# Neural-network predictions for materials that may not exist (not calculations)

- orthorhombic Rb2SrCdSb2 in Pmc2_1: ML-r2SCAN+rVV10 predicted least direct gap with spin-orbit coupling 0.5 eV
- orthorhombic Ba2SiS3F2 in Pnma: ML-HSE refractive index 1.9
- rhombohedral La4Zn15SrAs45S3 in R3: ML-r²SCAN net moment 0.00 μB/atom
- Pnma Cr3C(011) on Pnna SnWO4(010): ML-r2SCAN+rVV10 shortest distance across 2.0 Å
- monoclinic LaSmTe4Cl14O4 in P2_1/c: ML-r2SCAN+U+rVV10 minimum lattice thermal conductivity 0.42 W/(m K)
- tetragonal ordered TaMo8.5W1.5 in I-4m2: ML-r²SCAN reflectance (450 nm) 59 %
- orthorhombic Ag5Se in Cmmm: ML-r²SCAN absorption of a small sphere in water (400 to 700 nm) 20 μm²/μm³
- orthorhombic MnCuP2 in Pmc2_1: ML-r²SCAN largest spin moment within a sphere 2.6 μB